Rough figures, taken from calculations and perturbed at random.

The approximate HSE06 + SOC value of the electron SBH shift for silicon contacted by amorphous Pt0.50Si0.50 (sample 4) with S in place of Si at site 2 of plane 2 (4 neighboring Si atoms) is about -0.69 eV.
For a-Ti0.50(Si,Ge)0.50/Si0.5Ge0.5 contact sample 12 with interstitial Ga in the film (site 1, neighbors: 1 Ti, 2 Ge, 2 Si), the approximate r2SCAN (VASP, relaxed) impurity segregation energy from the bulk is about 0.00 eV.
Question: For the Si/amorphous Ti0.62Si0.38 interface (sample 2) with Sn in place of Si at site 1 of layer 1 (neighboring atoms: 2 Ti and 5 Si), what is the impurity segregation energy from the bulk in approximate r2SCAN (VASP, relaxed)? Answer: 0.09 eV.
For Sb for Si in plane 1 (site 5, with 4 Ti and 2 Si as neighbours) at a contact of amorphous Ti0.50(Si,Ge)0.50 on Si0.5Ge0.5, wide sample 4, the approximate r2SCAN (VASP, relaxed) electron SBH shift is about 0.0 eV.
Estimated segregation energy from bulk Al0.5Ga0.5As for substitutional S on the As site at the Al0.5Ga0.5As/GaAs(001) interface (incorporated dose: 0.78x10^14 at/cm2) (approximate r²SCAN): 0.03 eV.
For Sn hopping between interstitial positions in ordered crystalline InGaZnO4 (q = +4) (remark: In r2SCAN a form with the displaced host atom further from the guest, or the host further rearranged, lies up to 0.9 eV below the lowest compact form), we find the approximate r²SCAN migration energy barrier along the [0 1 0] direction to be 1.1 eV.
For the metastable (−/2−) double acceptor level below the conduction band for the complex formed by an Al dopant on a Ga site and the O self-interstitial in indium gallium zinc oxide InGaZnO4 (P2/m, long-range-ordered alloy), the approximate HSE value is 0.8 eV.
Going by approximate r²SCAN, the ΔEm for 3D migration for vacancy-mediated As diffusion on the Te sublattice in zinc blende ZnTe (q = -1) should be 2.8 eV.
Turning to cobalt(0001)/silica(111) (α-cristobalite structure) (remark: this method failed a lab check: a work of adhesion's change between two substrates), the approximate r2SCAN+rVV10 work of separation W_sep amounts to 0.46 J/m^2.
Note that the approximate HSE metastable (4+/3+) transition level below the conduction band for the complex formed by a C dopant on a Ga site and a N vacancy in alpha-GaN (remark: C_Ga–v_N can rearrange into a lower defect) is 2.4 eV.
In this work, the site energy w.r.t. the main interface site (substitutional, bulk-like Ge) for Tl_Ge or Tl_Si at the Si0.5Ge0.5/Ge(001) heterointerface (incorporated dose: 1.55x10^14 at/cm2) (remark: the alloy is an ordered stand-in) at the approximate HSE level is about -0.02 eV.
Approximate r²SCAN | NiPb on top of a-SiO2 (remark: a learned potential made the glass) | unrelaxed work of adhesion | about 0.21 J/m^2
The table lists the approximate HSE (3−/4−) transition level above the valence band for Ca on Al's site next to Ge on Al's site in α-Al2O3 (R-3c) (remark: some electrons of Ca_Al–Ge_Al(-3) may be the host's own; some electrons of Ca_Al–Ge_Al(-4) may be the host's own) as 7.9 eV.
For the titanium diselenide/monolayer tin monosulfide junction, the rigid work of separation expected from approximate r2SCAN+rVV10 is about 0.03 J/m^2.
The value we adopt for the approximate HSE metastable (4+/3+) transition level below the conduction band of the complex formed by a C dopant on an O site and a La dopant on a Zr site in m-ZrO2 is 2.9 eV.
As for a hafnium nitride iodide/hafnium nitride chloride van der Waals heterostructure, the CBM of the top layer relative to the bottom layer with approximate r2SCAN+rVV10 with HSE06 band edges comes out at 0.17 eV.
